Estimated by a model fitted to DFT

Formula & Space group & System & Theory & Remark & Result \\
\hline
4H-carborundum & P6$_{3}$mc & interstitial Co atom complexed with an interstitial Na atom (Co$_\text{i}$–Na$_\text{i}$) & surrogate hybrid DFT (HSE06) & - & E$_{bind}$ (Co$_\text{i}^{+1}$ + Na$_\text{i}^{+1}$ → (Co$_\text{i}$-Na$_\text{i}$)$^{+2}$, positive means attraction) -0.21 eV \\
o-hafnium(IV) oxide & Pca2$_{1}$ & La replacing Hf complexed with Mo replacing Hf (La$_\text{Hf}$–Mo$_\text{Hf}$) & ML-predicted hybrid DFT (HSE06) & shallow levels aren't counted & acceptor level (0/-1) above E$_{v}$ 3.42 eV \\
Al2O3 & C2/m & Ru migration by the interstitial mechanism, θ-phase, charge +2 & estimated hybrid DFT (HSE06) & - & migration barrier 1.3 eV \\